La₂BN₃ in P2₁, monoclinic, vacancy on the La sublattice; ML-DD-RSH-CAM (remark: further charges may be stable); transition level above valence band (+1/0): 0.88 eV
stannite CuZn₂GaS₄, Zn-site Al; ML-DD-RSH-CAM (remark: further charges may be stable); transition level above valence band (+1/0): 3.41 eV
Ag2HgSiSe3O in Cm, Ge on Si's site; ML-r2SCAN with HSE06 band edges (remark: further charges may be stable); transition level above valence band (+1/0): 0.05 eV
Rb3TeS2 in P-62m, S on Te's site; ML-DD-RSH-CAM (remark: further charges may be stable); transition level above valence band (+1/0): 0.74 eV
InTeMoO₆ in P1, triclinic, O-site F; ML-hybrid DFT (HSE06) (remark: further charges may be stable); transition level above valence band (+1/0): 1.75 eV
ZnCeF₆ in R-3, rhombohedral, Zn-site Co; ML-r2SCAN with HSE06 band edges (remark: further charges may be stable); transition level above valence band (+1/0): 2.16 eV
Ba3In2N4 in Pnnm, Pb on In's site; ML-DD-RSH-CAM (remark: further charges may be stable); transition level above valence band (+1/0): 1.57 eV
HgCd₂Te₂Se in Cmc2₁, orthorhombic, Cd-site In; ML-r2SCAN+rVV10 with HSE06 band edges (remark: further charges may be stable); transition level above valence band (+1/0): 1.00 eV
InAlSb₂ in P-4m2, tetragonal, antisite Sb on the In sublattice; ML-DD-RSH-CAM (remark: further charges may be stable); transition level above valence band (+1/0): 0.79 eV
barium telluride (BaTe) in Fm-3m, cubic, Ba-site Na; ML-hybrid DFT (HSE06) (remark: further charges may be stable); transition level above valence band (+1/0): 0.04 eV
AgLiHgGeTe₄ in I-4, tetragonal, Li-site Sm; ML-r2SCAN with HSE06 band edges (remark: further charges may be stable; 4f levels left out); transition level above valence band (+1/0): 0.90 eV
Lu₃Y₅O₁₂ in P2₁/m, monoclinic, antisite Y on the Lu sublattice; ML-DD-RSH-CAM (remark: further charges may be stable); transition level above valence band (+1/0): 1.36 eV
SrYF₅ in C2/c, monoclinic, Y-site Zr; ML-r2SCAN with HSE06 band edges (remark: further charges may be stable); transition level above valence band (+1/0): 7.53 eV
Mg₂GaSbN₄ in Pmn2₁, orthorhombic, H interstitial defect; ML-r2SCAN with HSE06 band edges (remark: further charges may be stable); transition level above valence band (+1/0): 2.59 eV
Zr₂Pt₂GaSb in I-42d, tetragonal, Sb-site Se; ML-hybrid DFT (HSE06) (remark: further charges may be stable); transition level above valence band (+1/0): 1.35 eV
MgZnO2 in R-3m, N on O's site; ML-hybrid DFT (HSE06) (remark: further charges may be stable); transition level above valence band (+1/0): 0.93 eV
copper aluminum oxide (CuAlO₂) in R-3m, rhombohedral, Na interstitial defect; ML-hybrid DFT (HSE06) (remark: further charges may be stable); transition level above valence band (+1/0): 3.24 eV
Ga₇AlP₈ in F-43m, cubic, Ga-site Cr; ML-r2SCAN with HSE06 band edges (remark: further charges may be stable); transition level above valence band (+1/0): 0.50 eV
copper indium oxide (CuInO₂) in R-3m, rhombohedral, In-site Sb; ML-r2SCAN with HSE06 band edges (remark: further charges may be stable); transition level above valence band (+1/0): 1.26 eV
CsGaSnTe₄ in P4/nbm, tetragonal, Sn self-interstitial; ML-r2SCAN+rVV10 with HSE06 band edges (remark: further charges may be stable); transition level above valence band (+1/0): 0.95 eV
Mg₂SnSiAs₄ in I-4, tetragonal, Sn-site Tm; ML-hybrid DFT (HSE06) (remark: further charges may be stable; 4f levels left out); transition level above valence band (+1/0): 0.08 eV
Na₂InCrSe₄ in P2/m, monoclinic, antisite In on the Na sublattice; ML-r2SCAN+rVV10 with HSE06 band edges (remark: further charges may be stable); transition level above valence band (+1/0): 1.26 eV
Pb(CO₃)₂ in I-42d, tetragonal, vacancy on the O sublattice; ML-hybrid DFT (HSE06) (remark: further charges may be stable); transition level above valence band (+1/0): 1.84 eV
monosodium phosphoramidate (NaPO₃NH₃) in P6₃, hexagonal, antisite N on the O sublattice; ML-DD-RSH-CAM (remark: further charges may be stable); transition level above valence band (+1/0): 3.18 eV